Estimated by a model fitted to DFT

Task: estimate the ML-predicted HSE06 result for a Hf–W defect pair (Hf_Mo–W_Mo) in molybdenite (MoS2) in P63/mmc, no. 194 (remark: shallow levels aren't counted).
Answer: transition level above valence band (-1/-2) 0.61 eV

Task: estimate the ML-predicted HSE06 result for a Be–Co defect pair (Be_Zr–Co_i) in zircon-type ZrSiO4 (remark: shallow levels aren't counted).
Answer: transition level above valence band (+3/+2) 0.35 eV

Task: estimate the estimated HSE06 result for an As–Mg defect pair (As_O–Mg_Hf) in monoclinic HfO2 in P21/c, no. 14 (remark: shallow levels aren't counted).
Answer: transition level above valence band (+1/-1) 2.94 eV

Task: estimate the estimated HSE06 result for a C–Na defect pair (C_Ga–Na_i) in hexagonal GaN (remark: shallow levels aren't counted).
Answer: transition level above valence band (+2/0) 2.82 eV

Q: What does surrogate HSE06 give for an As–Ca defect pair (As_La–Ca_Al) in rhombohedral LaAlO3 (remark: shallow levels aren't counted)?
A: The transition level above valence band (-3/-5) is 5.11 eV.

Q: What does estimated HSE06 give for an Ag–N defect pair (Ag_Cu–N_i) in cuprite Cu2O (remark: shallow levels aren't counted)?
A: The transition level above valence band (0/-1) is 1.17 eV.

Task: estimate the ML-predicted HSE06 result for As on Ga's site next to Sn on Ga's site in zinc-blende GaAs in F-43m (remark: shallow levels aren't counted).
Answer: transition level above valence band (+2/+1) 0.49 eV

Task: estimate the surrogate HSE06 result for a La–N defect pair (La_Ti–N_O) in rutile TiO2 (remark: shallow levels aren't counted).
Answer: transition level above valence band (+3/-2) 1.68 eV

Q: What does estimated HSE06 give for a Zn–O defect pair (Zn_Ge–O_i) in diamond-cubic Ge in Fd-3m, no. 227 (remark: shallow levels aren't counted)?
A: The transition level above valence band (0/-1) is 0.08 eV.

Q: What does ML-HSE06 give for a Cd–vacancy defect pair (Cd_Al–Vac_Al) in theta-Al2O3 (remark: shallow levels aren't counted)?
A: The transition level above valence band (+2/+1) is 0.12 eV.

Task: estimate the ML-HSE06 result for a N–Sr defect pair (N_Se–Sr_Zn) in cubic ZnSe (remark: shallow levels aren't counted).
Answer: transition level above valence band (0/-1) 0.04 eV

Q: What does ML-predicted HSE06 give for a F–Co defect pair (F_O–Co_i) in β-Ga2O3 in C2/m, no. 12 (remark: shallow levels aren't counted)?
A: The transition level above valence band (+3/+2) is 2.07 eV.

Q: What does estimated HSE06 give for a Na–P defect pair (Na_Mg–P_O) in B1 MgO (remark: shallow levels aren't counted)?
A: The transition level above valence band (+5/+4) is 0.05 eV.

Q: What does surrogate HSE06 give for Fe on Ge's site next to Si on Ge's site in α-quartz GeO2 in P3121 (remark: shallow levels aren't counted)?
A: The transition level above valence band (+2/+1) is 0.08 eV.

Q: What does ML-HSE06 give for a P–Ti defect pair (P_Zn–Ti_Zn) in zinc-blende ZnS in F-43m, no. 216 (remark: shallow levels aren't counted)?
A: The transition level above valence band (0/-1) is 2.5 eV.

Task: estimate the ML-predicted HSE06 result for a Te–Zn defect pair (Te_F–Zn_Ca) in fluorite CaF2 (remark: shallow levels aren't counted).
Answer: transition level above valence band (+6/+5) 0.13 eV

Task: estimate the surrogate HSE06 result for Nb on Zr's site next to interstitial Cu in monoclinic ZrO2 in P21/c (remark: shallow levels aren't counted).
Answer: transition level above valence band (+2/+1) 3.52 eV

Q: What does ML-estimated HSE06 give for Ag on W's site next to I on Se's site in 2H-WSe2 in P63/mmc (remark: shallow levels aren't counted)?
A: The transition level above valence band (-1/-2) is 1.02 eV.

Task: estimate the ML-predicted HSE06 result for a Cl–Y defect pair (Cl_P–Y_Ga) in zinc-blende GaP in F-43m, no. 216 (remark: shallow levels aren't counted).
Answer: transition level above valence band (+2/+1) 1.39 eV

Task: estimate the estimated HSE06 result for a Sb–Sc defect pair (Sb_Hf–Sc_Hf) in monoclinic ordered Hf0.5Zr0.5O2 in Pc, no. 7 (ordered alloy) (remark: shallow levels aren't counted).
Answer: transition level above valence band (+1/0) 0.58 eV

Q: What does ML-predicted HSE06 give for a P–Ru defect pair (P_Si–Ru_Si) in 4H-SiC in P63mc, no. 186 (remark: shallow levels aren't counted)?
A: The transition level above valence band (+1/0) is 1.72 eV.

Task: estimate the estimated HSE06 result for a Te–N defect pair (Te_O–N_i) in bixbyite Y2O3 (remark: shallow levels aren't counted).
Answer: transition level above valence band (0/-1) 2.76 eV

Task: estimate the estimated HSE06 result for Cl on As's site next to Sn on In's site in CuAu-I ordered InGaAs2 in P-4m2 (an ordered alloy) (remark: shallow levels aren't counted).
Answer: transition level above valence band (+2/+1) 0.03 eV

Task: estimate the ML-predicted HSE06 result for a Cu–O defect pair (Cu_C–O_C) in diamond (C) (remark: shallow levels aren't counted).
Answer: transition level above valence band (-1/-2) 4 eV

Task: estimate the surrogate HSE06 result for a F–P defect pair (F_O–P_O) in C-type Sc2O3 (remark: shallow levels aren't counted).
Answer: transition level above valence band (0/-2) 5.44 eV

Q: What does estimated HSE06 give for As on Si's site next to P on Si's site in Si2N2O in Cmc21 (remark: shallow levels aren't counted)?
A: The transition level above valence band (+2/0) is 2.81 eV.

Task: estimate the estimated HSE06 result for a S–Ni defect pair (S_O–Ni_i) in cubic In2O3 (remark: shallow levels aren't counted).
Answer: transition level above valence band (+1/0) 2.38 eV

Task: estimate the ML-estimated HSE06 result for a F–Ti defect pair (F_As–Ti_B) in cubic BAs in F-43m, no. 216 (remark: shallow levels aren't counted).
Answer: transition level above valence band (0/-1) 1 eV

Task: estimate the surrogate HSE06 result for a Si–C defect pair (Si_Al–C_i) in 2H-AlN (remark: shallow levels aren't counted).
Answer: transition level above valence band (0/-1) 3.32 eV

Task: estimate the ML-HSE06 result for a C–Y defect pair (C_Si–Y_Si) in alpha-quartz SiO2 in P3221, no. 154 (remark: shallow levels aren't counted).
Answer: transition level above valence band (+1/0) 1.06 eV

Q: What does surrogate HSE06 give for a Ca–Y defect pair (Ca_B–Y_B) in cubic BN in F-43m, no. 216 (remark: shallow levels aren't counted)?
A: The transition level above valence band (0/-1) is 1.75 eV.

Q: What does ML-predicted HSE06 give for an Y–Mn defect pair (Y_Sn–Mn_i) in α-SnO (remark: shallow levels aren't counted)?
A: The transition level above valence band (+2/+1) is 0.6 eV.